Machine-learning estimates, not calculations

With estimated r²SCAN+rVV10, we obtain for F4̄3m ScPdSb(100) covered by Pnnm CaBr₂(010) a work of separation of 0.5 J/m².